# Neural-network predictions for materials that may not exist

crystal  space group  functional  result
triclinic Cs3Sr4NbSn2Te5S7  P-1  ML-r2SCAN+rVV10  m_h 1.86 m_e
monoclinic GaPSe4  P21/c  ML-HSE06 with spin-orbit coupling where it matters, averaged at 300 K, over all directions  avg. m_h* at the HSE06 level 1.34 m_e